Values estimated by a neural network for possibly hypothetical materials

tetragonal CGe2Rh2 in I4/mmm; ML-r2SCAN; heat of formation: 0.02 eV/atom